Estimated by a model fitted to DFT

According to surrogate HSE06 hybrid DFT, the C_Si–Ru_Si pair in silicon has a pair binding energy (Fermi energy at the valence band edge, positive = bound) of 0.16 eV.